Estimated by a model fitted to DFT

When the 1NN complex of the K-on-Hf substitution with La on the Hf sublattice in baddeleyite-type HfO2 is calculated with ML-estimated HSE06, the stabilization energy of the pair in K_Hf(+1) + La_Hf(-1) → K_Hf–La_Hf(0) is 0.63 eV.